| crystal | functional | remark | estimated Tauc bandgap Eg [eV] |
|---|---|---|---|
| amorphous Zn75In15O10 oxide | ML-r2SCAN with HSE06's shift | a learned potential made the glass; this method failed a lab check | 2.14 |
| amorphous silicon calcium boron oxide (Ca/(Si+Ca+B) = 0.3, B/(Si+Ca+B) = 0.28) | ML-r2SCAN with HSE06's shift | a learned potential made the glass; this method failed a lab check | 6.78 |
| amorphous Te-Si-As (26 at.% Si and 9 at.% As, balance Te) | ML-r2SCAN with HSE06's shift | a learned potential made the glass; this method failed a lab check | 1.03 |
| amorphous TiAlSrYON (21.4 at.% Ti, 9.1 at.% Al, 5.6 at.% Sr, 3.6 at.% Y, 45.8 at.% O and 14.5 at.% N) | ML-r2SCAN with HSE06's shift | a learned potential made the glass; this method failed a lab check | 3.60 |
| amorphous Hf51Si37Zr12 oxynitride with 48% N | ML-r2SCAN with HSE06's shift | a learned potential made the glass; this method failed a lab check | 3.59 |
| amorphous lanthanum magnesium silicon oxide (Mg/(La+Mg+Si) = 0.27, Si/(La+Mg+Si) = 0.12) | ML-r2SCAN with HSE06's shift | a learned potential made the glass; this method failed a lab check | 5.24 |
| amorphous Zr58Hf42 oxide | ML-r2SCAN with HSE06's shift | a learned potential made the glass; this method failed a lab check | 5.15 |
| amorphous La-Sc-O (cation ratio La:Sc = 62:38) | ML-r2SCAN with HSE06's shift | a learned potential made the glass; this method failed a lab check | 5.12 |